Estimates for ideal, clean interfaces

{"formula": "orthorhombic Cu2GeTe3 (101)/hexagonal Sc2O2S (0001)", "xc": "surrogate r2SCAN+rVV10", "remark": "this method failed a lab check: work of separation", "interface separation energy [J/m^2]": 0.55}
{"formula": "trigonal Ag2F (10-10)/cubic PrCd (100)", "xc": "surrogate r2SCAN+rVV10", "interface separation energy [J/m^2]": 3.13}
{"formula": "hexagonal Ta2AlC (0001)/hexagonal Ti2AlC (0001)", "xc": "surrogate r2SCAN+rVV10", "interface separation energy [J/m^2]": 5.67}
{"formula": "tetragonal Mg2NF (101)/cubic Sr3BiN (100)", "xc": "surrogate r2SCAN+rVV10", "interface separation energy [J/m^2]": 0.81}
{"formula": "orthorhombic CrB4 (101)/cubic LaPt2 (100)", "xc": "surrogate r2SCAN+rVV10", "interface separation energy [J/m^2]": 3.07}
{"formula": "P6/mmm YSi2(10-11) on P3221 SiO2(10-10)", "xc": "surrogate r2SCAN+rVV10", "remark": "this method failed a lab check: work of separation", "interface separation energy [J/m^2]": 2.25}
{"formula": "cubic Li2Se (111)/orthorhombic BaCu2Se2 (100)", "xc": "surrogate r2SCAN+rVV10", "interface separation energy [J/m^2]": 0.86}
{"formula": "cubic Rh (111)/tetragonal MoSi2 (001)", "xc": "surrogate r2SCAN+rVV10", "interface separation energy [J/m^2]": 5.14}
{"formula": "tetragonal Mo5Ge3 (100)/SiO2 (001) (P41212)", "xc": "surrogate r2SCAN+rVV10", "remark": "this method failed a lab check: work of separation", "interface separation energy [J/m^2]": 1.96}
{"formula": "cubic LaMg (100)/cubic YMg (110)", "xc": "surrogate r2SCAN+rVV10", "interface separation energy [J/m^2]": 1.52}
{"formula": "hexagonal SrAg5 (0001)/GaSe (0001) (P63/mmc)", "xc": "surrogate r2SCAN+rVV10", "remark": "this method failed a lab check: work of separation", "interface separation energy [J/m^2]": 0.58}
{"formula": "Au(001) on BeO(10−10) (wurtzite structure)", "xc": "surrogate r2SCAN+rVV10", "remark": "this method failed a lab check: a work of adhesion's change between two substrates", "work of interfacial separation per unit area [J/m^2]": 0.62}
{"formula": "orthorhombic YSi (001)/cubic Co2MnAl (110)", "xc": "surrogate r2SCAN+rVV10", "interface separation energy [J/m^2]": 2.67}
{"formula": "hexagonal ThNi2 (10-10)/cubic Sr3BiN (110)", "xc": "surrogate r2SCAN+rVV10", "remark": "this method failed a lab check: work of separation", "interface separation energy [J/m^2]": 1.79}
{"formula": "orthorhombic Ni2Si (100)/orthorhombic CaH2 (100)", "xc": "surrogate r2SCAN+rVV10", "remark": "this method failed a lab check: work of separation", "interface separation energy [J/m^2]": 2.39}
{"formula": "orthorhombic PtGe2 (010)/cubic VN (100)", "xc": "surrogate r2SCAN+rVV10", "interface separation energy [J/m^2]": 1.63}